Estimates, from a fitted model

# ML-estimated optical refractive index
Li4CrP2O10 = 1.68
NbPrO₄ = 2.12
Mn3Al2Ge6O18 = 1.78
ZnRbAs₃O₉ = 1.66
YbO₃Rh = 2.94
Ag6S2ClO8F = 1.82
Mo₂EuN₂S₂ = 3.24
Zn₂RbNaF₆ = 1.46
Ag₆S₂O₈BrF = 1.85
TiSiO₄ = 2.02
Zn₆V₃As₂O₁₂F₁₃ = 1.72
Bi₂MgSe₄ = 4.17
Cd₃ZnSe₂Cl₄ = 2.03
Ca₀.₉₈Cu₀.₉₉₂Ni₀.₀₂₂Co₀.₀₀₆C₁.₉₈Si₀.₀₂O₆ = 1.74
Pb0.6148Pd0.0062Cd0.3Sr0.079F2 = 1.70
Pr4Sn4Au4Ge3O26 = 2.08
SBr2O8 = 1.78
LaBi₀.₉Ho₀.₁Fe₂O₆ = 2.51
Na₂FeP₄C₂H₁₆O₁₆ = 1.55
Hg₂Zn₂H₂Te₂S₁₁ = 2.59
PdEu₂Rb₂Cl₁₂ = 1.85
Ga₂Zn₂SrN₄ (Cm, No. 8) = 2.43
Cl₃In = 1.77
Ga₀.₄C₀.₆ = 2.60